# Estimates from a network trained on simulations (not first-principles results)

| compound | symmetry | functional | vibrational free energy (200 K) [meV/atom] |
|---|---|---|---|
| K2Ti(BrO3)6 | R-3 | ML-r²SCAN | 49.0 |
| CoY(BO3)2 | R-3, no. 148 | ML-r²SCAN+U | 95.6 |
| Ba6Sr9Se10S5 | C2/c, no. 15 | ML-r²SCAN+rVV10 | -8.2 |
| Cd3Hg3Ge8P14 | I-4, no. 82 | ML-r²SCAN | 18.1 |
| CsRbPaBr6 | Immm, no. 71 | ML-r²SCAN+rVV10 | -38.2 |
| CoRh2S4 | Fd-3m, no. 227 | ML-r²SCAN+U | 33.9 |
| titanium(IV) carbide (TiC) | Fm-3m, no. 225 | ML-r²SCAN | 78.8 |
| Sr2Mn2OSe2F2 | I4/mmm, no. 139 | ML-r²SCAN | 10.4 |
| magnesium pyrovanadate (Mg2V2O7) | C2/m, no. 12 | ML-r²SCAN | 65.2 |
| Y3Ti5C6N | Cmme, no. 67 | ML-r²SCAN+rVV10 | 61.9 |
| Y6In4Pb5O25 | Pm-3n, no. 223 | ML-r²SCAN | 42.8 |
| Ni6Pb5W4O36 | I212121, no. 24 | ML-r²SCAN | 55.0 |
| Tl2HfF6 | P-3m1, no. 164 | ML-r²SCAN | 0.7 |
| MgLaAlSe4 | I-4, no. 82 | ML-r²SCAN+rVV10 | 4.5 |
| CsNaLiSb | Pmn21, no. 31 | ML-r²SCAN+rVV10 | -11.8 |
| boron(III) bromide (BBr3) | P63/m, no. 176 | ML-r²SCAN+rVV10 | 5.4 |
| Na2Zn(CO3)2 | R-3 | ML-r²SCAN | 84.2 |
| Sn2P5N5 | I213, no. 199 | ML-r²SCAN | 77.5 |
| Ge4Te4SeS3 | P-1 | ML-r²SCAN+rVV10 | -2.6 |
| FeBiP2IrO7 | P-1, no. 2 | ML-r²SCAN+rVV10 | 67.3 |
| K2LiCo(CO2)6 | Fm-3 | ML-r²SCAN+U | 95.6 |
| Ra2Ga6Ni3TeSe13 | Cm | ML-r²SCAN+rVV10 | -3.6 |
| cadmium orthovanadate (Cd3V2O8) | P1, no. 1 | ML-r²SCAN | 48.9 |
| ZnSiC3N6 | R-3m, no. 166 | ML-r²SCAN | 111.4 |
| magnesium zirconium trioxide (MgZrO3) | R-3, no. 148 | ML-r²SCAN | 60.5 |
| Ba2NiTeO6 | I4/m, no. 87 | ML-r²SCAN+U | 42.6 |
| BeCoP4O12 | C2/c, no. 15 | ML-r²SCAN+U | 95.8 |
| Y3GaO6 | R-3, no. 148 | ML-r²SCAN+U | 52.0 |
| CaZnS2 | P63mc, no. 186 | ML-r²SCAN+rVV10 | 16.7 |
| CaNdO3 | P-1 | ML-r²SCAN+U | 40.8 |
| LaSnMg | P-62m | ML-r²SCAN | -6.1 |